# Values estimated by a neural network for known or invented materials

Within ML-r²SCAN+D3, amorphous Se-As-Ge-Ga (26 at.% As, 23 at.% Ge and 10 at.% Ga, balance Se) (remark: a learned potential made the glass) is found to have a formation energy of -0.15 eV/atom. Within ML-r2SCAN, RaZn(BO3)F [No. 174] is found to have an estimated band gap of 3.91 eV. KRbMg3S4 [No. 5] was studied in ML-r²SCAN+rVV10, where its static dielectric constant equals 7.8. C(001) (diamond type) covered by Sn(100) was studied in ML-r²SCAN+rVV10 (remark: this method failed a lab check), where its work of separation equals 2.13 J/m². IrPCl2 [No. 156] was studied in ML-r2SCAN, where its electronic permittivity by r2SCAN equals 5.95. amorphous C:H (35 at.% H, 2.168 g/cc) was studied in ML-r²SCAN+rVV10 (remark: a learned potential made the glass), where its formation energy equals 0.25 eV/atom. The point defect Mg(Al) in AlPS4 [No. 112] was studied in ML-HSE06 (remark: further charges may be stable), where its transition level above valence band (0/-1) equals 0.78 eV. Within ML-r2SCAN, the (0001) surface plane of Ti7N8 [No. 166] is found to have a work function of 6.40 eV. Within ML-r2SCAN, Sc3Ni2Os4 [No. 141] is found to have an estimated band gap of 0.00 eV. crystalline Ti3NbN4 on top of SiO2 was studied in ML-r2SCAN (remark: a learned potential made the glass), where its unrelaxed work of separation equals 0.77 J/m². Within ML-r²SCAN with HSE06 band edges, Co on Sn's site in Ti3SnO8 [P-1] (in the growth that favours it most) (remark: further charges may be stable) is found to have a formation energy with Fermi level in mid gap of 1.02 eV. The (110) surface plane of LiTaGeO5 [No. 15] was studied in ML-r2SCAN, where its ionization energy equals 7.55 eV. Within ML-PBEsol with spin–orbit coupling, Tc2PdC [P63/mmc] is found to have a phonon-limited resistivity at 300 K of 24.1 μΩ cm. Ba2GaBiP [No. 11] was studied in ML-r²SCAN+rVV10, where its plasma frequency equals 2.29 eV. The (0001) surface plane of K3YbSi2O7 [No. 193] (from the bulk band edges) was studied in ML-r2SCAN, where its ionization energy equals 4.03 eV. Within ML-r²SCAN+rVV10, Cd2Zn2SeS3 [No. 5] is found to have a formation energy of -0.84 eV per atom.